Estimates, from a fitted model

For each compound: ML-estimated microhardness [GPa]; ML-estimated formation enthalpy [eV/atom]; ML-estimated thermal conductivity k [W/mK]; ML-estimated Young's modulus [GPa]; ML-estimated linear thermal expansivity [10⁻⁶/K]
Fe<sub>2.01</sub>Mn<sub>0.03</sub>Mo<sub>2.94</sub>Te<sub>0.04</sub>O<sub>8</sub>: 6.1 -1.9 4.54 149 7.5
Ti0.5Zr0.5B2: 24 -1.1 106 547 6.4
SbPdS<sub>3</sub>: 1.5 -0.34 3.14 38.7 12.0
Fe<sub>3</sub>Si<sub>0.13</sub>P<sub>0.87</sub>: 8 -0.34 4.34 189 11.3
CsGeNi: 2.2 -0.25 7.4 23.3 24.8
Ti<sub>0.53</sub>W<sub>0.47</sub>C: 32 -0.62 33.9 521 6.5
PrFeO4 [Pbam]: 8 -2.4 3.46 152 9.7
ScCrB<sub>4</sub> [Pbam]: 25 -0.75 18.5 480 7.7